These calculated values have been blurred a little, so none is exact

Crystal	Space group	Case	Theory	Remark	Result
zinc-blende BAs	-	Be substituting for B in the first coordination shell of the Si-on-As substitution	approximate HSE06	-	complex binding energy, Be_B(-1) + Si_As(-1) + h⁺ → Be_B–Si_As(-1) -0.26 eV
monoclinic HfO2	-	lithium interstitial beside lutetium replacing a hafnium atom	approximate HSE06	some electrons of Lu_Hf–Li_i(-1) may be the host's own	binding energy of the -1 complex 0.26 eV
SiGe, ordered as zinc blende (the real alloy is random)	-	arsenic at a silicon site paired with a vacancy on the germanium site	approximate HSE06	As_Si–v_Ge(0) can rearrange into a lower defect; v_Ge(-1) can rearrange into a lower defect	binding energy (positive if they attract) (As_Si(+1) + v_Ge(-1) → As_Si–v_Ge(0)) 1.62 eV
4H-SiC	P63mc	boron replacing a carbon atom next to boron in place of one carbon atom	approximate HSE06	-	association energy for B_C(-1) + B_C(0) → B_C–B_C(-1) 0.73 eV
CuAu-I ordered InGaAs2	P-4m2	complex of a Si atom occupying a Ga site and substitutional Te on the As sublattice, an ordered alloy	approximate HSE06	-	neutral-state association energy -0.43 eV
wurtzite GaN	P63mc	extra N atom between lattice sites and Mn substituting for Ga side by side	approximate HSE06	-	E_B (neutral) 1.89 eV
diamond cubic Si	-	one B atom in place of a host Si atom and F at an interstitial site on neighbouring sites	approximate HSE06	-	binding energy (positive if they attract) (B_Si(-1) + F_i(+1) → B_Si–F_i(0)) 0.8 eV
α-Al2O3	-	Mg on Al's site next to Y on Al's site	approximate HSE06	-	reaction energy gain for Mg_Al(-1) + Y_Al(0) → Mg_Al–Y_Al(-1) -0.7 eV
alpha-quartz SiO2	-	F substituting for O and the As-on-Si substitution side by side	approximate HSE06	the host may rearrange around F_O(0)	E_B (neutral) 5.05 eV
bulk hexagonal BN	-	N_B substitutional defect in the first coordination shell of an extra H atom between lattice sites	approximate HSE06	-	neutral-state association energy 2.05 eV
bixbyite In2O3	-	Mo in place of one In atom beside a C_O substitution	approximate HSE06	a level of C_O–Mo_In may be missing	binding energy (positive if they attract) (between neutral defects) 2.47 eV
wurtzite AlN	-	complex of a Hf atom occupying an Al site and a Si_Al substitution	approximate HSE06	-	energy gain upon Hf_Al(0) + Si_Al(+1) → Hf_Al–Si_Al(+1) 0.05 eV
zinc-blende GaAs	-	copper at a gallium site beside a C_As substitution	approximate HSE06	-	charge-conserving binding energy for C_As(-1) + Cu_Ga(0) → C_As–Cu_Ga(-1) -0.56 eV
β-Ga2O3	-	complex of Cl replacing an O atom and Fe on the Ga site	approximate HSE06	-	association energy for Cl_O(+1) + Fe_Ga(0) → Cl_O–Fe_Ga(+1) -0.31 eV
Ge-I	-	complex of substitutional bismuth on the germanium sublattice and silicon at a germanium site	approximate HSE06	-	binding energy (positive if they attract) (Fermi level at the valence band's top) -0.4 eV
anatase TiO2	-	H at an interstitial site adjacent to Mg occupying one Ti site	approximate HSE06	the host may rearrange around Mg_Ti–H_i(+2); the host may rearrange around Mg_Ti(+1)	energy released by the reaction Mg_Ti(+1) + H_i(+1) → Mg_Ti–H_i(+2) 0.4 eV